glassy Si-Sc-O-N (cation ratio Si:Sc = 79:21, N/(N+O) = 0.35)
functional: an ML model of a learned potential
mass per unit volume: 2.8 g cm⁻³